Machine-learning estimates, not calculations

| compound | theory | remark | result |
|---|---|---|---|
| P6$_{3}$mc MoN(11$\bar{2}$0) on a Pm$\bar{3}$m Pd$_{3}$Sn(111) substrate | ML-predicted r2SCAN+rVV10 | - | separation work 2.72 J m-2 |
| Pnma GdAlO3(110) on P6322 BaAl2O4(0001) | ML-predicted r2SCAN+rVV10 | - | separation work 2.53 J m-2 |
| Cmcm ZrSi(010) on a R$\bar{3}$m KYS$_{2}$(10$\bar{1}$1) substrate | ML-predicted r2SCAN+rVV10 | this method failed a lab check: work of separation | separation work 0.56 J m-2 |
| Cmcm VB(001) on an Im$\bar{3}$m Nb(111) substrate | ML-predicted r2SCAN+rVV10 | - | separation work 5.28 J m-2 |
| Ti-ended Ti$_{2}$SC(0001) (211 MAX structure)–Ca(001) interface | ML-predicted r2SCAN+rVV10 | this method has passed no lab check, and failed one on pairs that react | ideal work of separation (W$_{sep}$) 1.88 J m-2 |
| P63/mcm Ta5N6(0001) on P63/mmc SrAgP(0001) | ML-predicted r2SCAN+rVV10 | this method failed a lab check: work of separation | separation work 2.37 J m-2 |
| Ir(111) on Ti2N(101) (anti-rutile structure) | ML-predicted r2SCAN+rVV10 | this method has passed no lab check, and failed one on pairs that react | ideal work of separation (W$_{sep}$) 4.32 J m-2 |
| Fm$\bar{3}$m Pd(110) on a P$\bar{6}$m2 InSe(0001) substrate | ML-predicted r2SCAN+rVV10 | this method failed a lab check: work of separation | separation work 1.23 J m-2 |
| Fm$\bar{3}$m Pt(100) on a Pa$\bar{3}$ MgTe$_{2}$(100) substrate | ML-predicted r2SCAN+rVV10 | this method failed a lab check: work of separation | separation work 2.38 J m-2 |
| Fm$\bar{3}$m Co$_{2}$MnSi(111) on a P6$_{3}$/mmc CuS(0001) substrate | ML-predicted r2SCAN+rVV10 | - | separation work 3.58 J m-2 |
| P6/mmm VB2(10-12) on R-3c Ni3C(10-14) | ML-predicted r2SCAN+rVV10 | - | separation work 4.63 J m-2 |
| Fm$\bar{3}$m TiN(100) on a Cmce Ba$_{2}$PdF$_{6}$(100) substrate | ML-predicted r2SCAN+rVV10 | this method failed a lab check: work of separation | separation work 1.49 J m-2 |
| I4/mcm Ir$_{3}$Si(101) on a C2/m In$_{2}$Si$_{2}$O$_{7}$(110) substrate | ML-predicted r2SCAN+rVV10 | this method failed a lab check: work of separation | separation work 1.62 J m-2 |
| Pm$\bar{3}$n V$_{3}$Si(100) on a P2$_{1}$3 OsSi(110) substrate | ML-predicted r2SCAN+rVV10 | this method failed a lab check: work of separation | separation work 4.37 J m-2 |
| Fd$\bar{3}$m Ge(100) on an I$\bar{4}$3m Li$_{3}$NbO$_{4}$(100) substrate | ML-predicted r2SCAN+rVV10 | - | separation work 0.49 J m-2 |
| Pm-3m ThRh3(100) on Pm-3m ZrRh3(110) | ML-predicted r2SCAN+rVV10 | - | separation work 4.78 J m-2 |
| Pnma GdScO$_{3}$(100) on an I4$_{1}$/a SrMoO$_{4}$(001) substrate | ML-predicted r2SCAN+rVV10 | - | separation work 1.24 J m-2 |
| P4$_{2}$/mnm TaO$_{2}$(100) on a Fddd Ag$_{2}$SeO$_{4}$(001) substrate | ML-predicted r2SCAN+rVV10 | this method failed a lab check: work of separation | separation work 2.58 J m-2 |
| F$\bar{4}$3m CdS(110) on a P6$_{3}$mc BeO(10$\bar{1}$0) substrate | ML-predicted r2SCAN+rVV10 | - | separation work 0.42 J m-2 |
| P63/mcm Sc5Ge3(0001) on Fm-3m Al(100) | ML-predicted r2SCAN+rVV10 | - | separation work 2.32 J m-2 |
| R$\bar{3}$m PtCoO$_{2}$(0001) on a Pm$\bar{3}$m CsPbCl$_{3}$(100) substrate | ML-predicted r2SCAN+rVV10 | this method failed a lab check: work of separation | separation work 1.81 J m-2 |
| P$\bar{3}$m1 La$_{2}$O$_{3}$(0001) on a R$\bar{3}$m TlBiS$_{2}$(0001) substrate | ML-predicted r2SCAN+rVV10 | - | separation work 0.32 J m-2 |
| P6/mmm MgB2(10-11) on Fm-3m ScSb(100) | ML-predicted r2SCAN+rVV10 | - | separation work 1.49 J m-2 |
| Cmcm HfSi$_{2}$(001) on a Fm$\bar{3}$m Fe$_{3}$Si(100) substrate | ML-predicted r2SCAN+rVV10 | - | separation work 3.89 J m-2 |
| Fm$\bar{3}$m DyH$_{2}$(111) on a R$\bar{3}$m Sb(0001) substrate | ML-predicted r2SCAN+rVV10 | - | separation work 0.85 J m-2 |
| Mo(110) on MgB2(10−11) (aluminium diboride structure) | ML-predicted r2SCAN+rVV10 | this method has passed no lab check, and failed one on pairs that react | ideal work of separation (W$_{sep}$) 4.01 J m-2 |
| LaCrO₃(100) on a rhombohedral LaAlO₃(10-14) substrate | ML-predicted r2SCAN+rVV10 | - | separation work 3.61 J m-2 |
| F$\bar{4}$3m ZnSe(111)A on a R$\bar{3}$m RbDyO$_{2}$(10$\bar{1}$4) substrate | ML-predicted r2SCAN+rVV10 | - | separation work 0.65 J m-2 |
| Fm$\bar{3}$m HfN(100) on an I4/m Ga$_{2}$Te$_{5}$(101) substrate | ML-predicted r2SCAN+rVV10 | this method failed a lab check: work of separation | separation work 1.39 J m-2 |
| P$\bar{6}$m2 MoP(10$\bar{1}$1) on an I4/mmm Na$_{2}$HgO$_{2}$(001) substrate | ML-predicted r2SCAN+rVV10 | this method failed a lab check: work of separation | separation work 1.42 J m-2 |
| Fm-3m HfN(100) on R-3m Ti5Al2C3(0001) | ML-predicted r2SCAN+rVV10 | - | separation work 2.61 J m-2 |
| Fm$\bar{3}$m YP(100) on a Fm$\bar{3}$m RbI(100) substrate | ML-predicted r2SCAN+rVV10 | this method failed a lab check: work of separation | separation work 0.26 J m-2 |